Throughout this document, values are a machine-learned model's estimates of what the named functional would produce, not calculations or measurements. Some random noise has been added.

Going by ML-r2SCAN+rVV10, the work of separation after relaxation for Ta(110)/rock salt-structured TiN(110) with 4.5 atoms/nm² of O between film and substrate (remark: this method has passed no lab check, and failed one on pairs that react) should be 3.09 J m⁻².
Method: ML-r2SCAN+rVV10; property: work of separation (relaxed separated slabs minus the joined interface, per unit area, with the impurity on its preferred side); structure: RuAl(110)/rock salt-structured TiC(001) with 3/4 ML of S between film and substrate (remark: this method has passed no lab check, and failed one on pairs that react); value: 1.6 J m⁻².
ML-DFT-r2SCAN predicts the dopant segregation energy for P at a site normally held by Ge sitting between the a-Lu2O3 film and the Ge(001) surface (remark: an idealized interface; a learned potential made the glass) to be about -0.48 eV.
ML-DFT-r2SCAN puts the film-substrate work of separation (including relaxation, with the impurity remaining on the surface where it is more stable) for FeB-structured TiSi(001) coated with K(110), with a sheet density of 2.8e14 O atoms per cm² at the boundary (remark: not checked against measurements) at 0.9 J m⁻².
The ML-DFT-r2SCAN functional places the work of separation after relaxation for an interface holding F at a coverage of 0.75 ML between Sn(100) and anti-anatase-structured Mo2N(101) (remark: not checked against measurements) at 0.06 J m⁻².
The interfacial work of separation that ML-DFT-r2SCAN assigns to CuAu(101) on molybdenum disilicide-structured WSi2(101) with 0.81 ML of B trapped beneath the film (remark: not checked against measurements) is about 1.7 J m⁻².
Note that the ML-DFT-HSE06 pair binding energy for neutral pair from neutral constituents (energy cost of separating the pair) for the Ni–Sc complex (Ni<sub>Cd</sub>–Sc<sub>i</sub>) in cadmium telluride (CdTe) is 2.3 eV.
Applied to the Zn-vacancy pair (Zn_i–Va_O) in quartz-type germania, ML-DFT-HSE06 gives the binding energy (positive if they attract) (between neutral defects) as about 2.0 eV.
The value we adopt for the ML-DFT-HSE06 total binding energy (neutral cluster relative to all its separate neutral parts, positive if bound) of a vacancy whose nearest neighbours include two Be and one Se in Si-I is about 5.64 eV.
